None of the values below was calculated or measured; each is a machine-learned estimate of what the named method would yield. Some random noise has been added.

For substitutional P at the boundary between Ge(111) and a film of Ti2Pd (remark: an idealized interface), we find the estimated r2SCAN bulk-to-interface segregation energy to be -1.3 eV.
[estimated r2SCAN] The energy of segregation (dopant at the optimal interface site minus dopant in the semiconductor) for S on a host lattice site at the buried interface of Y3Si5-covered SiGe(001) (remark: an idealized interface) is -2.84 eV.
Result for interstitial Cr at an interface site in the Lu/SiGe(110) stack (remark: an idealized interface), estimated r2SCAN level, interface segregation energy (lowest-energy interface site minus semiconductor bulk site): about -2.89 eV.
The table lists the estimated r2SCAN interfacial segregation energy (energy at the preferred interface site, taking the semiconductor interior as zero) for a substitutional In atom where Zr6FeAl2 meets Si(001) (remark: an idealized interface) as about -1.17 eV.
[estimated r2SCAN] The segregation energy for interstitial B where PtSi (MnP type) meets SiGe(110) (remark: an idealized interface) is about -3.0 eV.
When an extra W atom between lattice sites at the interface that Ge(111) forms with TaGe2 (CrSi2 type) (remark: an idealized interface) is treated with estimated r2SCAN, the segregation energy per dopant atom is -4.25 eV.
For Mg on the Si sublattice where Pd3Pb (relaxed from COD 1538795) meets SiGe(001) (remark: an idealized interface), we find the estimated r2SCAN dopant segregation energy (best interface site relative to the semiconductor interior, negative if the interface is preferred) to be about -2.3 eV.
The entry for a single As atom replacing Si at the LaSn3/Si(001) interface (remark: an idealized interface) records the estimated r2SCAN segregation energy (dopant energy at the best interface site minus that inside the semiconductor) as -1.0 eV.
Within estimated r2SCAN, the minimum segregation energy (interface minus semiconductor interior, at the most favourable site) for As substituting for Si located at the SiGe(001)/Pt2Si (ThH2 type) boundary (remark: an idealized interface) comes to -0.06 eV.
The entry for amorphous Ba0.8La0.2O1.1 on Si(001) with the Li_i defect at the interface (remark: an idealized interface; a learned potential made the glass) records the estimated r2SCAN interface segregation energy (referenced to the dopant inside the semiconductor, negative if the best interface site attracts it) as about -0.6 eV.
Here the segregation energy per dopant atom for a substitutional C atom sitting between the Pt2Si film and the SiGe(001) surface (remark: an idealized interface) is given by estimated r2SCAN as 0.8 eV.
The short answer is that the estimated r2SCAN interfacial segregation energy (energy at the preferred interface site, taking the semiconductor interior as zero) for a single Cl interstitial located at the SiGe(110)/Y3Si5 boundary (remark: an idealized interface) is -3.9 eV.
